{"formula": "Cs2LiYCl6", "sg": "Fm-3m, #225", "case": "(211) face", "xc": "ML-r²SCAN+rVV10", "E_vac − E_VBM [eV]": 7.2}
{"formula": "CH2O2F2", "sg": "C2/c, #15", "case": "(001) face", "xc": "ML-DFT-r2SCAN", "E_vac − E_VBM [eV]": 8.7}
{"formula": "NbO(VO4)", "sg": "P2_1/c, #14", "case": "(001) face", "xc": "ML-DFT-r2SCAN", "E_vac − E_VBM [eV]": 8.7}
{"formula": "Na8GeP4", "sg": "Fd-3m, #227", "case": "(210) face", "xc": "ML-r²SCAN+rVV10", "E_vac − E_VBM [eV]": 2.8}
{"formula": "RbLuS2", "sg": "R-3m, #166", "case": "(10-14) face", "xc": "ML-DFT-r2SCAN", "E_vac − E_VBM [eV]": 4.7}
{"formula": "Sb3In3Mo2Se13", "sg": "P312, #149", "case": "(0001) face", "xc": "ML-r²SCAN+rVV10", "E_vac − E_VBM [eV]": 5.4}
{"formula": "ordered W0.5Mo0.5Te2", "sg": "Pm, #6", "case": "(001) face", "xc": "ML-r²SCAN+rVV10", "E_vac − E_VBM [eV]": 4.9}
{"formula": "LaIn2O4Cl", "sg": "P2_1/c, #14", "case": "(100) face", "xc": "ML-DFT-r2SCAN", "E_vac − E_VBM [eV]": 7.2}
{"formula": "La3TiO6", "sg": "P-1, #2", "case": "(010) face", "xc": "ML-r²SCAN+rVV10", "E_vac − E_VBM [eV]": 2.1}
{"formula": "MgS", "sg": "Pnma, #62", "case": "(100) face", "xc": "ML-DFT-r2SCAN", "E_vac − E_VBM [eV]": 6.2}
{"formula": "CH3O3PSn", "sg": "P2_1/c, #14", "case": "(110) face", "xc": "ML-DFT-r2SCAN", "E_vac − E_VBM [eV]": 6.0}
{"formula": "La4Zr3O12", "sg": "P-1, #2", "case": "(111) face", "xc": "ML-DFT-r2SCAN", "E_vac − E_VBM [eV]": 5.8}
{"formula": "Tl2SiO5", "sg": "Pnnm, #58", "case": "(010) face", "xc": "ML-DFT-r2SCAN", "E_vac − E_VBM [eV]": 7.4}
{"formula": "Sr2V3O9I", "sg": "P-3, #147", "case": "(0001) face", "xc": "ML-r²SCAN+rVV10", "E_vac − E_VBM [eV]": 7.2}
{"formula": "ordered Cd0.5Zn0.5Te", "sg": "R3m, #160", "case": "(10-14) face", "xc": "ML-r²SCAN+rVV10", "E_vac − E_VBM [eV]": 5.4}
{"formula": "Er2Se2Te", "sg": "I4/mmm, #139", "case": "(001) face", "xc": "ML-DFT-r2SCAN", "remark": "4f levels left out", "E_vac − E_VBM [eV]": 5.9}